crystal, symmetry, theory, rigidity modulus [GPa]
LaMnCo2, R-3m, ML-DFT (r2SCAN), 29.3
Si16Sn15Mg, P-3c1, ML-DFT (r2SCAN), 36.0